{"compound": "LaHf3Ni12Ge6Sb", "space_group": "Pmma", "system": "(102) surface", "method": "an ML model of the study of adsorption in HSE06 (starting from r²SCAN's structures)", "HSE06 adsorption energy of H [eV]": -0.92}
{"compound": "In8Ga3Cu3Si6N20", "space_group": "R-3m", "method": "ML-HSE06", "electronic dielectric constant": 5.62}